These calculated values have been blurred a little, so none is exact

We ran approximate HSE06 on the F_O-V_O pair in theta-Al2O3 (C2/m) and found that its binding energy (positive if they attract) (F_O(+1) + v_O(+2) → F_O–v_O(+3)) is -0.75 eV.

We ran approximate HSE06 on a nearest-neighbor pair of Ga at a Si site and B substituting for C in 4H-SiC (P63mc) and found that its binding energy (positive if they attract) (Fermi level at the conduction band's bottom) is -0.59 eV.

We ran approximate HSE06 on one Y atom in place of a host Hf atom as a nearest neighbour of substitutional Sc on the Hf site in monoclinic HfO2 (P21/c) and found that its binding energy for Sc_Hf(-1) + Y_Hf(-1) → Sc_Hf–Y_Hf(-2) is -0.78 eV.

We ran approximate HSE06 on a V_Ga vacancy beside In at a Ga site in hexagonal GaN (remark: In_Ga–v_Ga can rearrange into a lower defect) and found that its binding energy (positive if they attract) (In_Ga(0) + v_Ga(-2) → In_Ga–v_Ga(-2)) is 0.11 eV.

When the 1NN complex of an interstitial H atom with a vacancy on the O sublattice in HfZrO4 (Pc) (an ordered alloy) is calculated with approximate HSE06 (remark: the atom fills the vacancy), the binding energy (positive if they attract) (between neutral defects) is 3.09 eV.

We ran approximate HSE06 on a nearest-neighbor pair of Se replacing a Si atom and a S atom occupying a Si site in silicon and found that its pair binding energy (S_Si(+1) + Se_Si(0) → S_Si–Se_Si(+1)) is 1.93 eV.

We ran approximate HSE06 on Sn replacing an In atom paired with Zn at an In site in zinc-blende InP and found that its energy gain upon Sn_In(+1) + Zn_In(-1) → Sn_In–Zn_In(0) is 0.17 eV.

When a nearest-neighbor pair of substitutional silicon on the boron sublattice and substitutional nitrogen on the boron sublattice in h-BN (P63/mmc) is calculated with approximate HSE06, the binding energy (positive if they attract) (N_B(+1) + Si_B(+1) → N_B–Si_B(+2)) is -0.97 eV.

We ran approximate HSE06 on the 1NN complex of substitutional Si on the In site with Ti at a site normally held by In in cubic In2O3 and found that its equilibrium binding energy at the host's own trapped hole's level is -0.21 eV.

We ran approximate HSE06 on a single La atom replacing Zr directly beside an empty O lattice site in monoclinic ZrO2 (P21/c) and found that its binding energy for La_Zr(-1) + v_O(+2) → La_Zr–v_O(+1) is 0.78 eV.

We ran approximate HSE06 on Mg on Ga's site next to N on O's site in monoclinic Ga2O3 and found that its binding energy when E_F lies at mid-gap is -0.09 eV.

When Sc on Mg's site next to Sc on Mg's site in rock-salt MgO is calculated with approximate HSE06, the binding energy associated with Sc_Mg(+1) + Sc_Mg(+1) → Sc_Mg–Sc_Mg(+2) is -0.44 eV.

When the As vacancy beside Si in place of one In atom in CuAu-type InGaAs2 (an ordered alloy) is calculated with approximate HSE06 (remark: the host may rearrange around Si_In–v_As(0)), the binding energy (positive if they attract) (between neutral defects) is 0.07 eV.

When the nearest-neighbour configuration of Ca occupying one Al site and the N vacancy in wurtzite AlN is calculated with approximate HSE06, the fixed-charge binding energy (q = -2) is 1.4 eV.